Machine-learning estimates, not calculations

| crystal | theory | ideal work of separation [J m-2] |
|---|---|---|
| VIr3(110) on a La2BiO2(101) substrate | ML-r²SCAN+rVV10 | 2.31 |
| LaCuO3(01-12) on a MgPd(111) substrate | ML-r²SCAN+rVV10 | 4.75 |